{"compound": "non-crystalline Se-Ag-Si-In (11 at.% Ag, 5 at.% Si and 5 at.% In, balance Se)", "method": "ML-r2SCAN+rVV10", "remark": "a learned potential made the glass", "elastic modulus [GPa]": 20.4}
{"compound": "amorphous Si18In3Se79", "method": "ML-r2SCAN+rVV10", "remark": "a learned potential made the glass", "elastic modulus [GPa]": 12.4}
{"compound": "amorphous Zn81Si12Ga7 oxide", "method": "ML-r2SCAN+rVV10", "remark": "a learned potential made the glass", "elastic modulus [GPa]": 88}
{"compound": "a-Ni-Li-W-B (18 at.% Li, 17 at.% W and 6 at.% B, balance Ni)", "method": "ML-DFT-r2SCAN", "remark": "a learned potential made the glass; the modulus is about 15% above a fully relaxed glass's", "elastic modulus [GPa]": 112}
{"compound": "non-crystalline hafnium aluminum titanium oxide (Hf0.49Al0.36Ti0.15O1.82)", "method": "ML-r2SCAN+rVV10", "remark": "a learned potential made the glass", "elastic modulus [GPa]": 150}
{"compound": "non-crystalline Ge-Te-Se (42 at.% Te and 7 at.% Se, balance Ge)", "method": "ML-r2SCAN+rVV10", "remark": "a learned potential made the glass", "elastic modulus [GPa]": 30.6}
{"compound": "amorphous Mo oxynitride with 47% N", "method": "ML-r2SCAN+rVV10", "remark": "a learned potential made the glass", "elastic modulus [GPa]": 120}
{"compound": "amorphous S5Se54Sr41", "method": "ML-r2SCAN+rVV10", "remark": "a learned potential made the glass", "elastic modulus [GPa]": 33.8}
{"compound": "non-crystalline lanthanum hafnium oxide (La0.51Hf0.49O1.745)", "method": "ML-r2SCAN+rVV10", "remark": "a learned potential made the glass", "elastic modulus [GPa]": 103}
{"compound": "non-crystalline niobium hafnium aluminum oxide (Nb0.48Hf0.27Al0.25O2.115)", "method": "ML-r2SCAN+rVV10", "remark": "a learned potential made the glass", "elastic modulus [GPa]": 103}
{"compound": "amorphous Fe75B16P9", "method": "ML-DFT-r2SCAN", "remark": "a learned potential made the glass; the modulus is about 15% above a fully relaxed glass's", "elastic modulus [GPa]": 166}
{"compound": "non-crystalline Ge-Sb-S-Si (21 at.% Sb, 18 at.% S and 17 at.% Si, balance Ge)", "method": "ML-r2SCAN+rVV10", "remark": "a learned potential made the glass", "elastic modulus [GPa]": 56}
{"compound": "a-Ni-Mg-Co (24 at.% Mg and 4 at.% Co, balance Ni)", "method": "ML-DFT-r2SCAN", "remark": "a learned potential made the glass; the modulus is about 15% above a fully relaxed glass's", "elastic modulus [GPa]": 102}
{"compound": "non-crystalline SiNaYON (29 at.% Si, 6.3 at.% Na, 3.9 at.% Y, 48.7 at.% O and 12.2 at.% N)", "method": "ML-r2SCAN+rVV10", "remark": "a learned potential made the glass", "elastic modulus [GPa]": 86}
{"compound": "non-crystalline Se-Ge-Sb (16 at.% Ge and 8 at.% Sb, balance Se)", "method": "ML-r2SCAN+rVV10", "remark": "a learned potential made the glass", "elastic modulus [GPa]": 14.2}
{"compound": "non-crystalline Hf-doped SiO2 (7 cation % Hf)", "method": "ML-r2SCAN+rVV10", "remark": "a learned potential made the glass", "elastic modulus [GPa]": 69}
{"compound": "non-crystalline silicon hafnium aluminum oxide (Si0.36Hf0.35Al0.29O1.855)", "method": "ML-r2SCAN+rVV10", "remark": "a learned potential made the glass", "elastic modulus [GPa]": 106}
{"compound": "non-crystalline strontium germanium oxide (Sr0.6Ge0.4O1.4)", "method": "ML-r2SCAN+rVV10", "remark": "a learned potential made the glass", "elastic modulus [GPa]": 58}
{"compound": "amorphous Ni87Nb13 oxide", "method": "ML-r2SCAN+rVV10", "remark": "a learned potential made the glass", "elastic modulus [GPa]": 104}
{"compound": "non-crystalline tantalum yttrium hafnium magnesium oxide (Ta0.49Y0.36Hf0.09Mg0.06O2.005)", "method": "ML-r2SCAN+rVV10", "remark": "a learned potential made the glass", "elastic modulus [GPa]": 109}
{"compound": "non-crystalline Se-Te-Ge-As (24 at.% Te, 12 at.% Ge and 5 at.% As, balance Se)", "method": "ML-r2SCAN+rVV10", "remark": "a learned potential made the glass", "elastic modulus [GPa]": 15.1}
{"compound": "amorphous In50Ga27W23 oxide", "method": "ML-r2SCAN+rVV10", "remark": "a learned potential made the glass", "elastic modulus [GPa]": 85}
{"compound": "non-crystalline Te-Pb-S (26 at.% Pb and 26 at.% S, balance Te)", "method": "ML-r2SCAN+rVV10", "remark": "a learned potential made the glass", "elastic modulus [GPa]": 21.4}
{"compound": "non-crystalline SeS", "method": "ML-r2SCAN+rVV10", "remark": "a learned potential made the glass", "elastic modulus [GPa]": 11.1}